- amorphous Ti51Si38Al11 oxide: an ML model of a learned potential mass per unit volume 3.10 g cm⁻³
- N3 O1 Ti8 (P2/m, #10): ML-r2SCAN meta-GGA ΔEf -1.59 eV atom⁻¹
- amorphous Ge28Ga9Se53Sb10: ML-r2SCAN+D3 (remark: a learned potential made the glass) estimated E_gap (excl. tail states) 1.57 eV
- Ag₃In contact to Si (110), with Te segregation: ML-r2SCAN meta-GGA γ_int 0.84 J/m^2
- BL Pd₂Te: ML-r2SCAN+rVV10 (remark: this method failed a lab check) ideal work of separation 0.645 J/m^2
- FeGa2O3 (Pnma), (130) surface: ML-r2SCAN meta-GGA specific surface energy 0.70 J/m^2
- Ge3 S5 (P2₁/c, #14), Br_S: ML-r2SCAN with HSE06 band edges (remark: further charges may be stable) (1+/0) defect level above the top of the valence band 1.76 eV
- Ti4GaPN2 (P-6m2): ML-r2SCAN meta-GGA B0 185 GPa
- Ca2Pt2P (C2/m): ML-r2SCAN meta-GGA plasma frequency ωp 2.96 eV
- C₇H₅NO₅ (P1̄, #2): ML-r2SCAN+rVV10 rigidity modulus 8.2 GPa
- Se9 Si3 Te1 Zn4 (P1̄, #2): ML-r2SCAN and r2SCAN+rVV10 optical permittivity ε_opt 6.23
- B1 Cu2 In1 S4 (I4̄, #82), interchange of one B atom and one In atom, charge: 0: ML-r2SCAN meta-GGA energy required to interchange two atoms on nearby lattice sites 0.87 eV
- Rb2KZn(CN)6 (P21/c): ML-HSE06 hybrid DFT estimated bandgap energy 4.66 eV
- F31 Mo2 O5 Sr3 V6 (P2₁, #4): ML-r2SCAN+U estimated bandgap energy 1.35 eV
- Y2WO5(O2) (Pmn21): ML-r2SCAN+rVV10 ΔEf -2.93 eV atom⁻¹
- Cd (0001) bonded to Si₃N₄ (101̄0) (β-silicon nitride type): ML-r2SCAN+rVV10 (remark: this method failed a lab check) work of separation W_sep 1.28 J/m^2
- Cs1 Ru14 Te2 (P4/mmm, #123): ML-r2SCAN+rVV10 B0 96 GPa
- In1 K1 Se4 Y2 (P2/m, #10), (100) surface plane: ML-r2SCAN+rVV10 E_vac − E_VBM 3.89 eV
- Ag1 La1 Sn1 (P6₃mc, #186): ML-PBEsol + spin-orbit coupling intrinsic resistivity at 300 K 52 micro-ohm cm
- Cr3 In6 Mo4 O24 Sc3 (P1̄, #2): ML-r2SCAN+rVV10 electron effective mass 1.95 m_e
- Co2 Cs1 Ge3 Pd5 (C222, #21): ML-r2SCAN meta-GGA (remark: without LO-TO splitting) maximum zone-center phonon frequency (no LO-TO splitting) 265 cm^-1
- Au1 Ge1 Nb4 Ta2 (P6/mmm, #191): ML-r2SCAN meta-GGA rigidity modulus 75 GPa
- orthorhombic perovskite NaMgF₃ (010) grown on trirutile MgSb₂O₆ (001), coincidence cell 3: ML-r2SCAN+rVV10 (remark: this method failed a lab check) work of separation W_sep 1.54 J/m^2
- NiAl contact to Ge (111): ML-r2SCAN with HSE06 band edges (remark: this method failed a lab check) n-type Schottky barrier 0.56 eV